Estimated by a model fitted to DFT

Crystal & Space group & System & Theory & Remark & Result \\
\hline
LaAlO3 & R-3c & interstitial H diffusion, rhombohedral, charge +1 & ML-predicted r2SCAN & - & migration barrier 0.51 eV \\
alpha-Al2O3 & R-3c & Ga at a site normally held by Al paired with one Ta atom in place of a host Al atom at nearest-neighbour distance & ML-HSE06 & shallow levels aren't counted & thermodynamic charge transition level (-1/-2) from the valence band 7.35 eV \\
zinc-blende BAs & - & Al-on-B substitution and Be substituting for B side by side & surrogate HSE06 & - & pair binding energy (Al_B(0) + Be_B(-1) → Al_B–Be_B(-1)) -0.03 eV \\
wurtzite ZnO & - & Cu atom at an interstitial site in charge state +2 & ML-estimated r2SCAN & - & migration barrier 0.53 eV \\
monoclinic ZrO2 & - & Sc_Zr-Sn_Zr complex & ML-HSE06 & shallow levels aren't counted & 0/-1 ionization level above the VBM 0.67 eV \\
hafnon, HfSiO4 & - & Mn_Si-N_i complex & surrogate HSE06 & - & binding energy (positive if they attract) (Mn_Si(+1) + N_i(+2) → Mn_Si–N_i(+3)) -0.11 eV \\
bixbyite In2O3 & Ia-3 & Cd_In substitution next to Ti replacing an In atom & ML-HSE06 & shallow levels aren't counted & +1/0 ionization level above the VBM 0.47 eV \\
wurtzite AlN & P63mc & C on Al's site next to Ca on Al's site & ML-estimated HSE06 & - & defect-pair binding energy for C_Al(+1) + Ca_Al(-1) → C_Al–Ca_Al(0) 1.19 eV \\